Approximate values: calculated results with some random noise added.

The binding energy (positive if they attract) (between neutral defects) obtained with approximate HSE06 for the Cl_i-As_Si associate in c-Si is 0.7 eV.
Estimated migration barrier (in all three dimensions) for W migration by the interstitial mechanism in SrTiO3 (I4/mcm, tetragonal, charge +6) (remark: In r2SCAN a form with the displaced host atom further from the guest, or the host further rearranged, lies up to 0.1 eV below the lowest compact form) (approximate HSE06): 3.63 eV.
For the V_Te-Cl_Te associate in sphalerite-type CdTe (remark: the host may rearrange around Cl_Te–v_Te(+1)), approximate HSE06 gives the binding energy (positive if they attract) (between neutral defects) as 0.33 eV.
For the binding energy (positive if they attract) (Fermi level at the conduction band's bottom) of the N_O-Al_Zr associate in m-ZrO2, approximate HSE06 yields about -0.17 eV.
When Os in Pd at 500 K is treated with approximate r²SCAN, the segregation energy at the deepest site is -0.8 eV.
Result for the Si_Al-C_O associate in alpha-Al2O3 (R-3c, rhombohedral) (remark: C_O–Si_Al(+5) has rearranged away from the named sites; C_O–Si_Al(+5) may not be converged; the host may rearrange around C_O–Si_Al(+5)), approximate HSE06 level, transition level above valence band (+5/+3): 1.2 eV.
For the transition level above valence band (0/-1) of C on Si's site next to a vacancy of Si in diamond cubic Si (Fd-3m), approximate r²SCAN yields 0.28 eV.
Based on approximate r²SCAN, the segregation energy at the deepest site for the As impurity in Au at T = 500 K is estimated at -0.5 eV.
Note on substitutional S on Ge site 2 (1 Ti and 3 Ge neighbors) in layer 1 of the a-Ti0.50Ge0.50/Ge interface (sample 3): segregation energy from the bulk with approximate r2SCAN (VASP, relaxed) is about -1.8 eV.
The electron barrier obtained with approximate r2SCAN with HSE06 band edges for CdSe (10-10) with a VRh overlayer (remark: this method failed its lab check) is about -0.35 eV.
For the Ti_Al-C_N associate in w-AlN, the approximate PBE0 transition level above valence band (0/-1) is about 5.33 eV.
For the N_S-C_S associate in 2H-MoS2 (P63/mmc, hexagonal) (remark: C_S–N_S(-3) has its parts in two layers; at or just beyond a band edge in HSE06), approximate r²SCAN gives the transition level above valence band (-1/-3) as about 1.38 eV.
If approximate r2SCAN+rVV10 with HSE06 band edges is used for a NdSF (001)/cubic CdSe (100) heterostructure (remark: 4f levels left out), the resulting valence offset (film less substrate) is about -1.16 eV.
If you need the transition level above valence band (+3/+2) for the Si_In-Mo_In associate in c-In2O3, approximate HSE06 gives about 2.35 eV.
